Crystal, Space group, Theory, Result
Rb2PtI2Cl4, I4/mmm, ML-r2SCAN+rVV10, mh* along c 0.87 m₀
Zn₂FeCu₄In₃, No. 115, ML-r2SCAN meta-GGA, largest principal plasma frequency 5.63 eV